These calculated values have been blurred a little, so none is exact

formula, case, functional, binding energy for Ca_Hf(-2) + Lu_Hf(-1) → Ca_Hf–Lu_Hf(-3) [eV]
monoclinic HfO2, Ca on Hf's site next to Lu on Hf's site, approximate HSE06, -0.61